Estimates for ideal, clean interfaces

compound; method; remark; interfacial work of separation [J/m^2]
SrBi₂O₄ (100) [C2/m] with a Fe (110) [Im-3m] overlayer; ML-r2SCAN+rVV10; this method failed a lab check: work of separation; 0.85
Tm₂O₂S (0001) [P-3m1] with a KLaO₂ (0001) [R-3m] overlayer; ML-r2SCAN+rVV10; -; 0.41